| Crystal | Symmetry | Case | Theory | Remark | Result |
|---|---|---|---|---|---|
| monoclinic Ag1 Al1 P2 S6 | C2 | - | ML-HSE06 | - | high-frequency dielectric constant 5.68 |
| P4/mmm TiAl(110) on Fm-3m RbCl(110) | - | - | ML-r²SCAN+rVV10 with HSE06 band edges | this method failed a lab check | Φ_Bn 1.31 eV |
| Tl(0001)/C-terminated tungsten carbide-structured MoC(0001) interface | - | - | ML-r²SCAN+rVV10 | this method failed a lab check | interfacial cleavage energy 2.09 J/m2 |
| P-6m2 NbN(10-10) on I-42d AgAlSe2(110) | - | - | ML-r²SCAN+rVV10 with HSE06 band edges | this method failed a lab check | Φ_Bn 1.33 eV |
| orthorhombic Hg1 In2 Mg4 Te8 | Pmn21 | calculated at 300 K | ML-r2SCAN | - | lattice thermal conductivity κ_l in the absence of isotopic disorder 1.48 W/(m·K) |
| monolayer h-BN on Cd(10-10) | - | - | ML-r²SCAN+rVV10 with HSE06 band edges | this method failed a lab check | Φ_Bn 2.71 eV |
| (131) orthorhombic Mo1 Nb14 Ti1 surface | Cmmm | - | ML-r2SCAN | - | γ_surf 2.26 J/m2 |
| orthorhombic Mg1 O4 S1 | Pmn21 | - | ML-HSE06 | - | predicted E_gap 7.76 eV |
| amorphous Mo91Au9 oxynitride with 85% N | - | - | ML-r²SCAN with HSE06's shift | a learned potential made the glass; this method failed a lab check | predicted band gap energy by the Tauc method 2.57 eV |
| monoclinic Be2 Ge1 N2 O1 | Cc | - | ML-r2SCAN | - | static dielectric constant κ 8.6 |
| CdxMg1−xSe (x = 0.375)/Ge heterostructure, (110) orientation, at the in-plane lattice constant of Cd0.375Mg0.625Se | - | - | ML-HSE06 + spin-orbit coupling | this method failed a lab check | E_c(Ge) - E_c(Cd0.375Mg0.625Se) -0.70 eV |
| amorphous Co65B29Hf6 | - | - | ML-r2SCAN | a learned potential made the glass | density (d) 8.91 g/cm^3 |
| Al0.0625Ga0.9375As0.4375P0.5625/AlAs on GaAs0.8125P0.1875(001) | - | - | ML-HSE06 + spin-orbit coupling | this method failed a lab check | E_c(AlAs) - E_c(Al0.0625Ga0.9375As0.4375P0.5625) -0.25 eV |
| film of tetragonal HfO2(101) on Sr2NI(0001) | - | - | ML-r²SCAN+rVV10 | this method failed a lab check | work of separation (WoS) 0.29 J/m2 |
| orthorhombic B5 Ca2 I3 | Fddd | - | ML-r2SCAN | - | E_f -0.69 eV per atom |
| tetragonal As2 Be4 Te1 | I-4m2 | temperature: 300 | ML-r2SCAN | - | average LTC at room temperature excluding isotope scattering, from r2SCAN Boltzmann transport calculations 19.1 W/(m·K) |
| CsCo2Pt2 | I4/mmm | - | ML-r2SCAN | - | compression modulus 50.3 GPa |
| GeAsSe | Pnna | - | ML-HSE06+D3 | - | predicted E_gap 2.24 eV |
| orthorhombic K2 O2 Pt1 | Immm | - | ML-r2SCAN | without LO-TO splitting | top zone-centre optical mode 561 cm-1 |
| AlN(0001)A with a TaNi2(110) overlayer, lattice match 2 | - | - | ML-r²SCAN+rVV10 with HSE06 band edges | this method failed a lab check | Φ_Bn 2.96 eV |
| (0001) rhombohedral As2 Ge1 Se4 surface | R-3m | from the bulk band edges | ML-HSE06 | - | IP 5.20 eV |
| triclinic Al10 S2 Se3 Te10 | P1 | temperature: 300 | ML-r²SCAN+rVV10 | - | average LTC at room temperature excluding isotope scattering, from r2SCAN Boltzmann transport calculations 3.8 W/(m·K) |
| WMoCo | Fddd | (010) surface | ML-r2SCAN | - | E_vac − E_F 4.55 eV |
| Rb2ScGaO4 | Amm2 | - | ML-r2SCAN | without LO-TO splitting | top zone-centre optical mode 739 cm-1 |
| film of PrCd(100) on Nb3Si(100) | - | - | ML-r²SCAN+rVV10 | this method failed a lab check | work of separation (WoS) 2.87 J/m2 |
| single-layer SnSe supported on HfTe2 | - | - | ML-r²SCAN+rVV10 | - | unrelaxed work of adhesion 0.33 J/m2 |
| ZnSe/ZnS0.5625Te0.4375 on GaAs(001) | - | - | ML-HSE06 + spin-orbit coupling | this method failed a lab check | E_v(ZnSe) - E_v(ZnS0.5625Te0.4375) -0.47 eV |
| Al(001)/N-terminated ε-Fe2N-structured Ta2N(0001) interface | - | - | ML-r²SCAN+rVV10 | this method failed a lab check | interfacial cleavage energy 2.29 J/m2 |
| crystalline Zr3MoN4/HfO2 stack | - | - | ML-r2SCAN | a learned potential made the glass | unrelaxed W_sep 2.35 J/m2 |
| CaYAlO4 | Pnma | - | ML-r2SCAN | - | electron effective mass m* 0.53 m_0 |
| HgxCd1−xS (x = 0.1875)/AlxGa1−xAs (x = 0.875) heterostructure, (110) orientation, at the in-plane lattice constant of In0.3125Ga0.6875As | - | - | ML-HSE06 + spin-orbit coupling | this method failed a lab check | E_v(Hg0.1875Cd0.8125S) - E_v(Al0.875Ga0.125As) -0.90 eV |
| film of Ni2Ge(001) on NaMgF3(010) | - | - | ML-r²SCAN+rVV10 | this method failed a lab check | work of separation (WoS) 0.70 J/m2 |